Estimated by a model fitted to DFT

| crystal | method | remark | work of separation [J/m²] |
|---|---|---|---|
| P6/mmm TiB2(10-12) on top of P4/nmm AcOCl(001) | surrogate r2SCAN+rVV10 | this method failed a lab check: work of separation | 0.74 |
| P63/mmc Sc2O2S(0001) on top of P-3m1 Nd2O2Se(0001) | surrogate r2SCAN+rVV10 | - | 0.97 |
| I4/m Ti4O5(101) on P4/nmm ZrS(001) | surrogate r2SCAN+rVV10 | - | 1.88 |
| P6/mmm SrPd5(11-21) on top of I4/mcm CoSn2(110) | surrogate r2SCAN+rVV10 | - | 2.55 |
| Im-3m Ra(100) on top of P2/c InNbO4(110) | surrogate r2SCAN+rVV10 | this method failed a lab check: work of separation | 2.29 |
| Fm-3m Al(111) on R3m KNO3(11-20) | surrogate r2SCAN+rVV10 | this method failed a lab check: work of separation | 0.67 |
| P-3m1 Ni2In3(10-10) on Pm-3m MgPd(111) | surrogate r2SCAN+rVV10 | - | 2.66 |
| Pm-3m RuAl(110) on top of P63/mmc Sr(10-11) | surrogate r2SCAN+rVV10 | - | 2.21 |
| Pnma Cr3C2(100) on top of I-42d ZnGeAs2(110) | surrogate r2SCAN+rVV10 | this method failed a lab check: work of separation | 2.56 |
| Fm-3m ScSe(100) on Pnma YScO3(001) | surrogate r2SCAN+rVV10 | this method failed a lab check: work of separation | 1.13 |
| C2/m Nb6C5(11-1) on top of C2/c CaAl4O7(100) | surrogate r2SCAN+rVV10 | this method failed a lab check: work of separation | 1.55 |
| I4/mcm Mo5Si3(101) on top of Pnma Sr2Ge(100) | surrogate r2SCAN+rVV10 | this method failed a lab check: work of separation | 1.88 |
| P-62m Pd2Si(10-10) on top of Cmcm VB(111) | surrogate r2SCAN+rVV10 | - | 3.5 |
| Fm-3m Fe3Al(100) on top of P63/mmc C(0001) | surrogate r2SCAN+rVV10 | - | 1.23 |
| F-43m GaN(100) on top of Fm-3m Li2Te(110) | surrogate r2SCAN+rVV10 | - | 1.73 |
| C2/m MgV2O6(001) on top of P63/mmc MoTe2(0001) | surrogate r2SCAN+rVV10 | - | 0.26 |
| Imm2 Cu2SnTe3(010) on top of Pbam Pb3O4(100) | surrogate r2SCAN+rVV10 | this method failed a lab check: work of separation | 0.37 |
| Fm-3m Ni(110) on Pm-3n Nb3Pt(111) | surrogate r2SCAN+rVV10 | - | 4.53 |
| Fm-3m HgPo(110) on Fm-3m GeTe(100) | surrogate r2SCAN+rVV10 | this method failed a lab check: work of separation | 0.77 |
| R-3m NaTmS2(10-14) on top of Fm-3m Li2Te(110) | surrogate r2SCAN+rVV10 | - | 0.48 |
| Pm-3m CsBr(100) on top of F-43m AlSb(100) | surrogate r2SCAN+rVV10 | - | 0.9 |
| Pmmn Cu3Ge(001) on top of R-3c GaBO3(10-11) | surrogate r2SCAN+rVV10 | this method failed a lab check: work of separation | 0.65 |
| R-3m BaTiF6(10-10) on top of I-42d CaGeN2(110) | surrogate r2SCAN+rVV10 | - | 1.05 |
| P63/mmc Ti(10-11) on top of Fm-3m Cs2ZrCl6(110) | surrogate r2SCAN+rVV10 | this method failed a lab check: work of separation | 0.94 |
| Fm-3m ScS(100) on Fm-3m NaBr(100) | surrogate r2SCAN+rVV10 | this method failed a lab check: work of separation | 0.25 |
| Im-3m Na(110) on top of P-31c Ti3O(0001) | surrogate r2SCAN+rVV10 | - | 1.31 |
| Fm-3m Pd(111) on top of P21/c Ba2TiO4(001) | surrogate r2SCAN+rVV10 | this method failed a lab check: work of separation | 0.94 |
| Fddd RuAl2(111) on I4/mmm Sr4As2O(001) | surrogate r2SCAN+rVV10 | - | 1.45 |
| Cmcm YSi(010) on top of R-3c Ti2O3(0001) | surrogate r2SCAN+rVV10 | - | 2.16 |
| Mo(110) in contact with C-terminated Ti3AlC(001) (antiperovskite structure) | surrogate r2SCAN+rVV10 | this method has passed no lab check, and failed one on pairs that react | 4.38 |
| Pm-3m AuZn(110) on top of P-3m1 Ni2In3(10-10) | surrogate r2SCAN+rVV10 | - | 2.27 |
| F-43m AlAs(111)A on top of R3m Sb2TeSe2(0001) | surrogate r2SCAN+rVV10 | - | 0.48 |